Properties predicted by machine learning for known or invented materials.

We ran ML-r2SCAN on Au5In (No. 65) and found that its intraband plasma frequency is 7.9 eV.
We ran ML-HSE06 with spin–orbit coupling on In0.5625Al0.4375As0.875Sb0.125/Al0.625Ga0.375As0.125Sb0.875 on GaSb(001) (remark: this method failed a lab check) and found that its conduction band lineup (Al0.625Ga0.375As0.125Sb0.875 measured from In0.5625Al0.4375As0.875Sb0.125) is 0.8 eV.